Learned estimates of DFT results for real and hypothetical materials.

In0.375Ga0.625As0.5625P0.4375/Si on Si0.875Sn0.125(110) was studied in ML-HSE06+SOC (remark: this method failed a lab check), where its band offset CBM(second layer) − CBM(first layer) equals -0.32 eV.

Within ML-HSE06+SOC, Ge/Si₀.₇₁₈₇₅Ge₀.₂₁₈₇₅Sn₀.₀₆₂₅ on Si(001) (remark: this method failed a lab check) is found to have a band offset CBM(second layer) − CBM(first layer) of -0.35 eV.

GaAsSb (Sb fraction 0.8125)/InAlAs (In fraction 0.9375) on GaSb(110) was studied in ML-HSE06+SOC (remark: this method failed a lab check), where its band offset CBM(second layer) − CBM(first layer) equals -0.57 eV.

AlAsP (P fraction 0.25)/GaAsP (P fraction 0.5) on GaAs(001) was studied in ML-HSE06+SOC (remark: this method failed a lab check), where its band offset CBM(second layer) − CBM(first layer) equals 0.30 eV.

Within ML-HSE06+SOC, CdS0.0625Se0.9375/InAs on InP(001) (remark: this method failed a lab check) is found to have a band offset CBM(second layer) − CBM(first layer) of -0.15 eV.

Within ML-HSE06+SOC, InAsSb (Sb fraction 0.125)/In₀.₁₂₅Al₀.₈₇₅As₀.₁₂₅P₀.₀₆₂₅Sb₀.₈₁₂₅ on InP(001) (remark: this method failed a lab check) is found to have a band offset CBM(second layer) − CBM(first layer) of 1.04 eV.

Within ML-HSE06+SOC, AlGaAs (Al fraction 0.6875)/ZnMgS (Zn fraction 0.1875) on Si₀.₈₁₂₅Ge₀.₁₈₇₅(001) (remark: this method failed a lab check) is found to have a band offset CBM(second layer) − CBM(first layer) of 0.07 eV.

Within ML-HSE06+SOC, InGaAs (In fraction 0.875)/InAsSb (Sb fraction 0.25) on GaSb(001) (remark: this method failed a lab check) is found to have a band offset CBM(second layer) − CBM(first layer) of 0.07 eV.

AlPSb (Sb fraction 0.3125)/InGaP (In fraction 0.125) on AlAs₀.₅P₀.₅(001) was studied in ML-HSE06+SOC (remark: this method failed a lab check), where its band offset CBM(second layer) − CBM(first layer) equals 0.39 eV.

In₀.₁₈₇₅Al₀.₈₁₂₅As₀.₆₂₅P₀.₃₇₅/AlPSb (Sb fraction 0.0625) on AlAs₀.₅P₀.₅(001) was studied in ML-HSE06+SOC (remark: this method failed a lab check), where its band offset CBM(second layer) − CBM(first layer) equals -0.26 eV.

Within ML-HSE06+SOC, In₀.₃₁₂₅Ga₀.₆₈₇₅As₀.₈₁₂₅Sb₀.₁₈₇₅/ZnS₀.₂₅Se₀.₀₆₂₅Te₀.₆₈₇₅ on GaP₀.₃₁₂₅Sb₀.₆₈₇₅(001) (remark: this method failed a lab check) is found to have a band offset CBM(second layer) − CBM(first layer) of 0.87 eV.

Within ML-HSE06+SOC, In0.4375Ga0.5625As/GaAs0.625Sb0.375 on In0.375Ga0.625As(001) (remark: this method failed a lab check) is found to have a band offset CBM(second layer) − CBM(first layer) of 0.37 eV.

InAsP (P fraction 0.0625)/In₀.₈₇₅Al₀.₁₂₅As₀.₅₆₂₅P₀.₄₃₇₅ on GaAs(001) was studied in ML-HSE06+SOC (remark: this method failed a lab check), where its band offset CBM(second layer) − CBM(first layer) equals 0.37 eV.

InAs0.1875P0.8125/InAs0.625P0.375 on In0.9375Al0.0625As(001) was studied in ML-HSE06+SOC (remark: this method failed a lab check), where its band offset CBM(second layer) − CBM(first layer) equals -0.20 eV.

Within ML-HSE06+SOC, In0.3125Ga0.6875As0.375Sb0.625/In0.75Ga0.25As on InAs(001) (remark: this method failed a lab check) is found to have a band offset CBM(second layer) − CBM(first layer) of -0.44 eV.

Within ML-HSE06+SOC, InAlAs (In fraction 0.1875)/In₀.₁₈₇₅Al₀.₂₅Ga₀.₅₆₂₅As on GaAs(001) (remark: this method failed a lab check) is found to have a band offset CBM(second layer) − CBM(first layer) of -0.09 eV.